Crystal; Space group; Case; Functional; Remark; Result
monoclinic Ac4N2Se2S; C2/m; -; ML-r2SCAN+rVV10; -; elastic shear modulus 30.1 GPa
Sr3Rh2HfO9; P-3m1; -; ML-r²SCAN; -; plasma frequency ωp 1.75 eV
cubic SrS(100)/orthorhombic CaSO4(010) heterojunction; -; -; ML-r2SCAN+rVV10 with HSE06 band edges; -; valence band step from CaSO4 to SrS 3.37 eV
ZnO2; I4122; C on O's site, in the growth that favours it most; ML-r2SCAN+rVV10 with HSE06 band edges; further charges may be stable; defect formation energy at mid-gap 6.10 eV
orthorhombic LaMoN3; Ama2; -; ML-r²SCAN; -; formation energy per atom -1.07 eV/atom
orthorhombic Ca3La4In9Sn6; Cmcm; -; ML-r²SCAN; -; formation energy per atom -0.62 eV/atom
a-Si0.6Ca0.23Zr0.17O1.52N0.17; -; -; ML-r2SCAN+rVV10; a learned potential made the glass; E-modulus 85 GPa
trigonal ordered Mo0.75W0.25S3; P-3m1; As incorporated on the W sublattice; ML-r2SCAN+rVV10 with HSE06 band edges; further charges may be stable; (0/-) acceptor level above the valence band 0.49 eV
monoclinic Cs3Np2TiS6; C2/m; -; ML-r2SCAN+rVV10; -; formation energy per atom -1.81 eV/atom
triclinic Ga8O9; P-1; -; ML-r2SCAN+U; -; electron effective mass 0.65 mₑ
Ti4SiC3 MAX phase; -; -; ML-GGA-PBEsol; -; intrinsic resistivity at 300 K 18.1 micro-ohm cm
trigonal Mg7Cu2; P-3m1; (11-20) facet; ML-r²SCAN; -; E_surf 0.80 J/m²
orthorhombic Ca2GaCrO5; Cmc21; -; ML-r²SCAN; -; elastic shear modulus 70 GPa
rhombohedral Zr16Sc24Ge15Sb5Te20; R-3m; -; ML-r²SCAN; -; bulk modulus 83 GPa
monoclinic Cs2SrCd3I10; C2; -; ML-r2SCAN and r2SCAN+rVV10; -; εs 7.2
orthorhombic SrAl4O7 (strontium dialuminate); Pmn21; native O interstitial; ML-HSE; further charges may be stable; (+/0) donor level above the valence band 0.92 eV